Estimates, from a fitted model

For each compound: ML-estimated static dielectric constant; ML-estimated thermal conductivity κ [W/m·K]; ML-estimated energy gap [electronvolts]; ML-estimated Debye temperature Θ_D [K]; ML-estimated melting point T_m [K]
FeSr2Si2O7 | 9 2.07 3.7 457 1755
Nd2Te2S2O13 (P-1) | 12 1.24 4.5 290 1129
RuTiGdO6 | 33 2.94 1.2 447 1745
Ba2YbTa0.4Nb0.6Ce0.018O6.04 | 33 2.76 3.9 389 2461
YPr3Ca4Se10 | 17 0.95 2.1 249 1685
NaB2I6Br | 5.5 0.58 3.3 104 417
Ga2Al2K2S7 | 7.9 1.38 3.7 260 1106
YLaS3 | 20 1.55 2.3 299 1903
Ba4O27Sr8Ti6Zn3 | 24 1.44 3.8 408 1782
GaBr3O9 | 7.7 1.94 4.8 262 563
Sb4H4 | 15 8.8 1.4 174 397
Ba3MgNb2O2.25Se6.75 | 22 0.77 1.4 224 1371
TaTiCoO6 (Pnma) | 28 3.19 2.0 530 1899
Ba1.7Sr0.3LaSbO6 | 20 1.67 4.2 382 2217
HfZnY2O6 | 18 2.78 5.2 450 2188
MoZnCa2O6 | 27 2.32 2.7 467 1755
NbMg2AlO6 | 15 3.73 4.6 670 2031
Fe2Sr3Ge3O12 | 11 4.05 2.6 480 1634
Si2P2O | 9 11.2 2.5 448 1530
NbSnSmO6 | 22 3.07 3.8 451 1993
Ge0.6Si0.4O2 | 5.7 8.7 6.3 443 1419
EuNb2IO9 | 26 1.72 3.2 361 1388
La0.6Y0.4TaO2N (Imma) | 41 7.1 1.8 411 2222
Co2Ta2Yb2Sr2O13 | 25 2.66 2.7 421 2127
WSO4 | 11 3.46 3.3 271 796
Sc2Sr3SO5 | 19 2.83 4.4 403 2078
Cr6Nb2Ba6SrO30 | 11 1.88 2.3 299 1422
Rh2Cr3O12 (R-3) | 9 5.5 1.2 384 1149
Y0.12Ca0.88MnO3 | 35 3.12 1.5 638 1943
YN0.92S0.08 | 52 7.2 2.0 549 2694
Ba1.88Sr0.12YbCe0.018NbO6.036 | 35 2.80 3.9 401 2491
CaZrTi3O9 | 49 1.78 3.4 614 2018